Ti6Co5Ag12Au17 (P-6), neutral Co vacancy, Co-rich
functional: ML-GGA-PBEsol
formation enthalpy: 0.62 eV

Ra2MgPoO6(111) surface (#225), from the bulk band edges
functional: ML-HSE06 hybrid DFT
VBM depth below vacuum: 5.11 eV

LiZr2S3 (#191)
functional: ML-r2SCAN meta-GGA
bulk modulus K: 91 GPa

P-3m1 SiTe2(10-10) on P-3m1 Ba3MgNb2O9(11-20)
functional: ML-r2SCAN+rVV10 with HSE06 band edges
remark: this method failed a lab check
n-type barrier height: 1.29 eV

a-(B2O3)0.449(SiO2)0.304(GeO2)0.246
functional: ML-r2SCAN with HSE06's shift
remark: a learned potential made the glass; this method failed a lab check
estimated Tauc gap: 6.52 eV

Al(100) [Fm-3m] contact to TeO3(0001) [R-3c]
functional: ML-r2SCAN+rVV10 with HSE06 band edges
remark: this method failed a lab check
n-type barrier height: -0.31 eV

Ba2Zr14Si21Pd3(11-20) surface (#162)
functional: ML-r2SCAN meta-GGA
work function: 3.85 eV

gallium vanadate (GaVO4) (#63), (010) slab, from the bulk band edges
functional: ML-HSE06 hybrid DFT
VBM depth below vacuum: 10.02 eV

SrLaScO4 (#36)
functional: ML-G0W0 with spin-orbit coupling
estimated bandgap: 5.78 eV

Fm-3m NaCl(100) on Fd-3m Si(110), fit 4
functional: ML-r2SCAN+rVV10
remark: this method failed a lab check
W_sep: 0.20 J/m²

Cs2HgSiTe4 (#121)
functional: ML-HSE06 hybrid DFT
estimated bandgap: 1.65 eV

bilayer MgO2
functional: ML-r2SCAN+rVV10
remark: this method failed a lab check
work of separation W_sep: 0.392 J/m²

In0.0625Al0.9375P/ZnSe grown on InAs(001)
functional: ML-HSE06 with spin–orbit coupling
remark: this method failed a lab check
valence band offset of In0.0625Al0.9375P with respect to ZnSe: 0.18 eV

Sc15N8Pt8Si (#216)
functional: ML-r2SCAN meta-GGA
bulk modulus K: 171 GPa

Y2Ni5B4(20-1) surface (#12)
functional: ML-r2SCAN meta-GGA
γ_surf: 1.94 J/m²

K9Ge2Br7F10 (#227)
functional: ML-r2SCAN+rVV10
hole effective mass: 7.5 m0

LaNb2Ga4 (#139)
functional: ML-r2SCAN meta-GGA
ħω_p: 3.52 eV

Ni(001)/B-ended ReB2(0001)
functional: ML-r2SCAN+rVV10
remark: this method failed a lab check
W_sep: 4.15 J/m²

Sr2La3Se6 (#164)
functional: ML-r2SCAN+rVV10
formation energy: -2.30 eV/atom

a-WO1.93N0.71
functional: ML-r2SCAN+rVV10
remark: a learned potential made the glass
tensile modulus: 71 GPa

Mg3CaBi2O9 (#2)
functional: ML-r2SCAN meta-GGA
hole effective mass: 5.3 m0

Zr3Mn7AlSi6B4 (#107)
functional: ML-GGA-PBEsol
bulk resistivity at room temperature: 72 micro-ohm cm

cesium hexabromopalladate (Cs2PdBr6) (#225), (110) slab, from the bulk band edges
functional: ML-r2SCAN+rVV10
VBM depth below vacuum: 6.80 eV

BaF2(111) [Fm-3m]/CuInS2(103) [I-42d] junction, coincidence cell 2
functional: ML-r2SCAN+rVV10 with HSE06 band edges
valence band offset of BaF2 with respect to CuInS2: -4.40 eV